- monoclinic Pu2K3LiS6 (space group C2/m, monoclinic): ML-r2SCAN+rVV10 predicted band gap 0.66 eV
- triclinic C12H9N3O2S (space group P-1, triclinic): ML-PBEsol+U static permittivity 4.41
- R-3m KPrTe2(0001) on Fm-3m PbS(111): ML-r2SCAN+rVV10 (remark: this method failed a lab check) work of separation 0.72 J/m²
- tetragonal Pt2MgLa2(201) slab (space group P4/mbm, tetragonal): ML-r2SCAN work function 2.98 eV
- SnSi in contact with amorphous ZrO2: ML-r2SCAN (remark: a learned potential made the glass) unrelaxed work of separation 1.14 J/m²
- trigonal TiHfAsP (space group P-3m1, trigonal): ML-r2SCAN energy of formation -1.28 eV per atom
- cubic Cr5KTe8 (space group F-43m, cubic): ML-r2SCAN+rVV10 energy of formation -0.49 eV per atom
- CaMg2As2(0001)/InSe(0001) [P6_3/mmc]: ML-r2SCAN+rVV10 (remark: this method failed a lab check) work of separation 0.36 J/m²
- RuAl(110)/Bi2O3(010) interface: ML-r2SCAN+rVV10 with HSE06 band edges electron barrier 1.15 eV
- Ca2GaAlSe5 (space group Cmc21), Ga on Al's site, in the growth that favours it most: ML-r2SCAN+rVV10 with HSE06 band edges (remark: further charges may be stable) formation energy with Fermi level in mid gap 0.13 eV
- Zn(0001)/ML Sb2Te3: ML-r2SCAN+rVV10 unrelaxed work of separation 0.49 J/m²
- TaC(100)/ML MoS2: ML-r2SCAN+rVV10 unrelaxed work of separation 0.79 J/m²
- trigonal PtTe2O6 (space group P-3, trigonal): ML-r2SCAN+rVV10 shear modulus 28.3 GPa
- NbRh on CdS(10-10): ML-r2SCAN interface energy 0.41 J/m²
- tetragonal Mg3Rb4F10 (space group I4/mmm, tetragonal): ML-r2SCAN energy of formation -3.47 eV per atom
- cubic GaCuIrTa (space group F-43m, cubic): ML-PBEsol predicted band gap 0.10 eV
- monoclinic CoTi4Zr(40-1) slab (space group C2/m, monoclinic): ML-r2SCAN surface energy 1.98 J/m²
- AgIn in contact with amorphous HfO2: ML-r2SCAN (remark: a learned potential made the glass) unrelaxed work of separation 0.47 J/m²
- RuSn3 in contact with amorphous HfO2: ML-r2SCAN (remark: a learned potential made the glass; this method failed a lab check) effective work function 4.26 eV
- hexagonal Ga18Ti4SiB10 (space group P-6m2, hexagonal): ML-r2SCAN, quasi-harmonic to first order mean linear thermal expansion at 300 K by r2SCAN 12.9 10⁻⁶/K
- C16H14Cl2Mo2Ge6O5 (space group P-1): ML-r2SCAN+rVV10 mean electron mass 8.1 electron masses
- Li10Tl5As5S12O8 (space group P422): ML-HSE06 predicted band gap 2.72 eV
- AgCu2CoS4 (space group I-42m): ML-r2SCAN (remark: without LO-TO splitting) top optical phonon 357 cm⁻¹
- ZnPdTeO6 (space group P-31c): ML-HSE06 electronic permittivity 5.23
- triclinic SnFe2Ta2HfO12 (space group P-1, triclinic): ML-HSE06 electronic permittivity 4.82
- monoclinic ReSm3NaKH2O9 (space group P2_1, monoclinic): ML-r2SCAN mean electron mass 9.9 electron masses
- Co/SiGe(110) Schottky junction: ML-r2SCAN interface energy 1.12 J/m²
- In4(P2S6)3 (space group C2), N on S's site: ML-DD-RSH-CAM (remark: further charges may be stable) transition level above valence band (0/-1) 1.05 eV
- Ba4ZnN (space group I41/a), (112) surface: ML-r2SCAN adsorption energy of H by r2SCAN -0.80 eV
- orthorhombic HfS2 (space group Pca2_1, orthorhombic), substitutional Fe impurity at the Hf site: ML-HSE06 (remark: further charges may be stable) transition level above valence band (+1/0) 0.01 eV
- Ni3GaC (space group Pm-3m), (211) surface: ML-r2SCAN adsorption energy of H by r2SCAN -0.60 eV
- tetragonal Ir5Ta2Si(001) slab (space group P-4m2, tetragonal): ML-r2SCAN surface energy 1.86 J/m²